1. C7H3KN2O6 (space group C2/c), V_{N}, optimal growth conditions for forming the defect: ML-r²SCAN+rVV10 with HSE06 band edges (remark: further charges may be stable) formation energy with Fermi level in mid gap 2.36 eV
2. Be4Se3S (space group I-42m), Sb on Se's site: an ML model of the study of a defect (r²SCAN, against HSE06's band edges, with one trapped carrier's self-interaction removed) (remark: further charges may be stable) defect's formation energy in mid-gap, under the growth that favours it 1.61 eV
3. wurtz-stannite ZnAg2SiS4, V_{Zn}, optimal growth conditions for forming the defect: ML-r²SCAN with HSE06 band edges (remark: further charges may be stable) formation energy with Fermi level in mid gap 0.15 eV
4. InS (space group Pnnm), Zn on In's site: an ML model of the study of a defect (r²SCAN, against HSE06's band edges, with one trapped carrier's self-interaction removed) (remark: further charges may be stable) defect's formation energy in mid-gap, under the growth that favours it 1.11 eV